Approximate values from a learned model for known or invented materials

ML-r2SCAN meta-GGA gives a-Ta<sub>0.57</sub>Sr<sub>0.33</sub>Se<sub>0.1</sub> (remark: a learned potential made the glass) a DC dielectric constant of 15.6.
ML-r2SCAN meta-GGA predicts that a-In<sub>0.59</sub>Ga<sub>0.25</sub>Sn<sub>0.16</sub>O<sub>x</sub> (remark: a learned potential made the glass) has a DC dielectric constant of 15.0.
ML-r2SCAN meta-GGA gives a-Ge<sub>0.22</sub>Te<sub>0.37</sub>Se<sub>0.36</sub>S<sub>0.05</sub> (remark: a learned potential made the glass) a DC dielectric constant of 14.2.
ML-r2SCAN meta-GGA gives a-Al<sub>0.55</sub>B<sub>0.25</sub>Ca<sub>0.2</sub>O<sub>1.4</sub> (remark: a learned potential made the glass) a DC dielectric constant of 7.9.
ML-r2SCAN meta-GGA gives a-In<sub>0.42</sub>Ge<sub>0.32</sub>Sn<sub>0.13</sub>Si<sub>0.13</sub>O<sub>1.79</sub> (remark: a learned potential made the glass) a DC dielectric constant of 11.5.
ML-r2SCAN meta-GGA gives a-Ga2O3-ZnO-SnO2-HfO2 (28.2 mol% Ga2O3, 20.5 mol% SnO2 and 9 mol% HfO2, balance ZnO) (remark: a learned potential made the glass) a DC dielectric constant of 13.4.
ML-r2SCAN meta-GGA gives amorphous Se61Ti39 oxynitride with 10% N (remark: a learned potential made the glass) a DC dielectric constant of 15.6.
ML-r2SCAN meta-GGA gives amorphous Al46Zr42Ge12 oxide (remark: a learned potential made the glass) a DC dielectric constant of 14.5.